## LiBeGa₃PO₂Cl₁₃ [P2/c, No. 13]
ML-HSE06 hybrid DFT results
predicted band-gap energy: 5.37 eV

## Hg3Ga2Se6 [R3]
ML-r2SCAN+rVV10, quasi-harmonic to first order results
r2SCAN-calculated average linear thermal expansivity at T = 300 K: 7.6 10⁻⁶/K

## LiF₂ (010) surface [Pbca, No. 61], from the bulk band edges
ML-HSE06 hybrid DFT results
IP: 10.44 eV

## Zr₀.₉Ga₀.₁O₁.₉₅/MoS₂ monolayer interface
ML-r2SCAN with hybrid band edges results
remark: a learned potential made the glass; this method failed a lab check
conduction band step from MoS₂ to Zr₀.₉Ga₀.₁O₁.₉₅: 1.84 eV

## Ag₂₃LiS₈F₈ [P1, No. 1]
ML-r2SCAN meta-GGA results
predicted band-gap energy: 0.66 eV

## Bi₄Ca₂O₁₁ [C2/m, No. 12]
ML-HSE06 hybrid DFT results
predicted band-gap energy: 1.47 eV

## interface of CdSe with Cd₀.₁₂₅Mg₀.₈₇₅S₀.₄₃₇₅Te₀.₅₆₂₅, strained to ZnTe (001)
ML-HSE06 + SOC results
remark: this method failed a lab check
conduction band step from CdSe to Cd₀.₁₂₅Mg₀.₈₇₅S₀.₄₃₇₅Te₀.₅₆₂₅: 1.35 eV

## film of cubic KMgF₃ (100) on cubic Ba₂MgWO₆ (100)
ML-r2SCAN+rVV10 with HSE06 band edges results
valence band step from Ba₂MgWO₆ to KMgF₃: -2.85 eV

## double-layer SbSiTe₃
ML-r2SCAN+rVV10 results
remark: this method failed a lab check
ideal work of separation: 0.288 J/m2

## Rb2BaBr2F2 [I4/mmm]
ML-r2SCAN+rVV10 results
formation enthalpy: -2.90 eV atom⁻¹

## TlRb₄CsBr₆ [P4̄m2, No. 115]
ML-r2SCAN+rVV10 results
effective mass of electrons: 0.84 m0

## Cu₃AlLi₂K₂Te₆ [P1̄, No. 2]
ML-r2SCAN meta-GGA results
effective mass of electrons: 0.88 m0

## AuPdSc₂ (103) surface [P4/mmm, No. 123]
ML-r2SCAN+rVV10 results
work function Φ: 3.57 eV

## magnesium hexafluorogermanate [R3̄, No. 148]
ML-r2SCAN meta-GGA results
ε_inf: 2.00

## CH₅B₉F₅Cs [P1, No. 1]
ML-r2SCAN+rVV10 results
remark: without LO-TO splitting
highest optical phonon frequency at Γ: 2814 cm-1

## amorphous Ti₀.₅₇W₀.₂₅Si₀.₁₈Ox
ML-r2SCAN with HSE06's shift results
remark: a learned potential made the glass; this method failed a lab check
predicted Tauc band gap: 4.11 eV